Surrogate-model predictions

{"compound": "ordered Hf0.5Zr0.5O2", "space_group": "Pc, #7", "system": "Mg incorporated on the Hf sublattice adjacent to B incorporated on the Hf sublattice (MgHf–BHf), ordered arrangement of the alloy atoms", "method": "estimated HSE06", "remark": "shallow levels aren't counted", "(−3/−5) defect level above the top of the valence band [eV]": 5.5}
{"compound": "monoclinic HfO2", "space_group": "P21/c", "system": "interstitial Cr next to interstitial O", "method": "ML-HSE06", "remark": "shallow levels aren't counted", "(+3/+2) defect level above the top of the valence band [eV]": 1.19}
{"compound": "monoclinic zirconium oxide", "space_group": "P21/c, #14", "system": "Ga incorporated on the Zr sublattice adjacent to Ba incorporated on the Zr sublattice (GaZr–BaZr)", "method": "ML-estimated HSE06", "remark": "shallow levels aren't counted", "(0/−1) defect level above the top of the valence band [eV]": 0.84}
{"compound": "3C-silicon carbide", "space_group": "F-43m, #216", "system": "N incorporated on the Si sublattice adjacent to B incorporated on the Si sublattice (NSi–BSi)", "method": "ML-predicted HSE06", "remark": "shallow levels aren't counted", "(+1/0) defect level above the top of the valence band [eV]": 0.16}